Machine-learning estimates, not calculations

Crystal  Theory  Remark  Work of separation [J/m²]
Pb(111) on WO2(100) (tugarinovite structure)  surrogate r²SCAN+rVV10  this method has passed no lab check, and failed one on pairs that react  0.8
I4/m Ti5Se4(100) on Fm-3m Pd(111)  surrogate r²SCAN+rVV10  -  2.34
V₅Si₃ (110) deposited on MnIr (101)  surrogate r²SCAN+rVV10  -  4.44
BaNb₄O₆ (100) deposited on AgInS₂ (110)  surrogate r²SCAN+rVV10  this method failed a lab check: work of separation  1.73